HGaSi2O6 [#15]; ML-r2SCAN; predicted volume deformation potential of the band gap aV -7.7 eV
Li3Se2 [P-421m]; ML-r2SCAN; θD 289 K
Zn2V8Hf3O25 [#12]; ML-r²SCAN+U; maximum phonon gap 45 cm-1
GaMnSe2 [#122]; ML-r2SCAN; specific heat at constant volume at 298 K 0.34 J/g·K
Rb3(SO4)F [I4/mcm]; ML-r2SCAN; r2SCAN band gap without spin-orbit coupling 5.9 eV
TiP2S6 [P42/m]; ML-r2SCAN; highest zone-centre LO frequency 624 cm-1
Ca6Y3Nb3Ga9Ge4Pt16 [#1]; ML-r2SCAN; predicted band gap including spin-orbit coupling 0.0 eV
FeRhSe6Mo [#5]; ML-r²SCAN+U+rVV10; predicted min. direct gap 0.5 eV